Td-MoTe₂ contact to 1L WSi₂N₄; ML-r²SCAN+rVV10 with HSE06 band edges (remark: this method failed a lab check); electron barrier height 1.68 eV
Sc (101̄0) contact to 1L WSe₂; ML-r²SCAN+rVV10 with HSE06 band edges (remark: this method failed a lab check); electron barrier height 0.85 eV
Os (0001) contact to 1L α-In₂Se₃ (tetrahedral In down); ML-r²SCAN+rVV10 with HSE06 band edges (remark: this method failed a lab check); electron barrier height 0.13 eV
PtTe contact to 1L WSSe (Se side down); ML-r²SCAN+rVV10 with HSE06 band edges (remark: this method failed a lab check); electron barrier height 1.44 eV
Sn (101) contact to 1L ZrNCl; ML-r²SCAN+rVV10 with HSE06 band edges (remark: this method failed a lab check); electron barrier height 0.18 eV
In (001) contact to 1L MoS₂; ML-r²SCAN+rVV10 with HSE06 band edges (remark: this method failed a lab check); electron barrier height 0.34 eV
CoSi₂ (111) contact to 1L phosphorene; ML-r²SCAN+rVV10 with HSE06 band edges (remark: this method failed a lab check); electron barrier height 0.56 eV
monolayer BiOBr on Ni(111); ML-r²SCAN+rVV10 with HSE06 band edges (remark: this method failed a lab check); electron barrier height -0.49 eV